Machine-learning estimates, not calculations

Task: estimate the ML-r2SCAN+rVV10 result for the HfRu(110)/Cr5B3(101) interface.
Answer: work of separation 4.8 J/m²

Task: estimate the ML-r2SCAN+rVV10 result for the Mo(100)/WTe2(001) interface.
Answer: work of separation 1.9 J/m²

Task: estimate the ML-r2SCAN+rVV10 result for the CrB4(101)/BiOCl(001) interface (remark: this method failed a lab check: work of separation).
Answer: work of separation 0.7 J/m²

Task: estimate the ML-r2SCAN+rVV10 result for the LiZn(100)/Rb2HgO2(001) interface (remark: this method failed a lab check: work of separation).
Answer: work of separation 0.7 J/m²